the (100) LiBC6H3F5 surface (No. 4) was studied in ML-r²SCAN+rVV10, where its predicted Eg,surf equals 4.09 eV.
the (0001) Sc4In2Mo12O45 surface (No. 161) was studied in ML-r2SCAN, where its predicted Eg,surf equals 3.02 eV.
A (01-12) slab of SrSnO3 (strontium stannate) (No. 148) was studied in ML-r2SCAN, where its predicted Eg,surf equals 3.04 eV.
the (100) PSnBS4 surface (No. 4) was studied in ML-r²SCAN+rVV10, where its predicted Eg,surf equals 1.88 eV.
Within ML-r2SCAN, the (001) Sr3Th2O7 surface (No. 139) is found to have a predicted Eg,surf of 3.44 eV.
the (100) Cu3Ti2O7 surface (No. 36) was studied in ML-r2SCAN, where its predicted Eg,surf equals 0.68 eV.
The (0001) surface of Sr2Eu(PO4)2 (R-3m) was studied in ML-r2SCAN, where its predicted Eg,surf equals 1.18 eV.
Within ML-r²SCAN+rVV10, the (01-11) surface of RbTh2P3 (P-3m1) is found to have a predicted Eg,surf of 1.12 eV.
the (001) Zn2MnSnO6 surface (No. 74) was studied in ML-r²SCAN+U+rVV10, where its predicted Eg,surf equals 1.29 eV.
the (001) Be3Sn2GeH18 surface (No. 5) was studied in ML-r2SCAN, where its predicted Eg,surf equals 4.52 eV.
the (010) AgBiTi2O6 surface (No. 26) was studied in ML-r2SCAN, where its predicted Eg,surf equals 2.25 eV.
Within ML-r2SCAN, the (110) surface of Ga2O3 (Ia-3) is found to have a predicted Eg,surf of 2.79 eV.
The (110) surface of CaGeSb2 (I-42d) was studied in ML-r²SCAN+rVV10, where its predicted Eg,surf equals 0.33 eV.
the (110) MgCoFeO4 surface (No. 20) was studied in ML-r²SCAN+U, where its predicted Eg,surf equals 1.42 eV.
A (001) slab of CaGeO3 (calcium metagermanate) (No. 62) was studied in ML-r2SCAN, where its predicted Eg,surf equals 2.43 eV.
the (101) TbGaSe3 surface (No. 62) was studied in ML-r²SCAN+rVV10 (remark: 4f levels left out), where its predicted Eg,surf equals 1.06 eV.